To the reader: each result here is what a machine-learned model estimates the named functional would give, not a calculation or measurement. Some random noise has been added.

The ML-r2SCAN+rVV10 result for the separation energy per unit area (after relaxation, impurity kept on the side that minimizes the energy) of an overlayer of Au(001) on ZnF2(110) (rutile structure) with 1.4e15 atoms/cm² of H at the buried interface (remark: this method failed a lab check: a work of adhesion's change between two substrates) is 0.4 J/m2.
The ML-r2SCAN+rVV10 impurity-modified work of separation for Pt(001)/matlockite-type BiOCl(001) with Cl at an areal density of 2.6 nm^-2 between film and substrate (remark: this method failed a lab check: a work of adhesion's change between two substrates) is about 0.38 J/m².
At the ML-r2SCAN level, the relaxed interfacial work of separation for the TiN(001)/rock salt-type NaCl(001) junction incorporating 1.2e15 B atoms per square centimetre (remark: not checked against measurements) is 0.13 J/m².
The value we adopt for the ML-r2SCAN+rVV10 impurity-modified work of separation of the interface between In(101) and scheelite-type BaWO4(001) containing 10.0 atoms of Ti per square nanometre (remark: this method failed a lab check: a work of adhesion's change between two substrates) is about 1.43 J/m².
If ML-r2SCAN+rVV10 is used for an interface holding an amount of Ti equivalent to 1/4 ML between Cu(111) and TiO2(110) (rutile structure) (remark: this method failed a lab check: a work of adhesion's change between two substrates), the resulting work of separation (relaxed separated slabs minus the joined interface, per unit area, with the impurity on its preferred side) is about 1.4 J/m2.
